These calculated values have been blurred a little, so none is exact

Formula & Symmetry & System & Theory & Result \\
\hline
hexagonal La2O3 & P-3m1 & Si on La's site next to interstitial H & approximate HSE06 & pairing energy (positive = bound) for neutral pair from neutral constituents 3.05 eV \\
rhombohedral LaAlO3 & R-3c & interstitial H & approximate HSE06 & transition level (−/+) below E$_{c}$ 0.71 eV \\
hexagonal boron nitride & - & vanadium diffusing interstitially, 2+ charge state, unpaired electrons: 3 & approximate HSE06 & migration energy in the (0 0 1) plane 1.8 eV \\
ZnS & F-43m & Mo migration by the interstitial mechanism, zinc-blende, charge +3, unpaired electrons: 3 & approximate HSE06 & 3D migration barrier 1.57 eV \\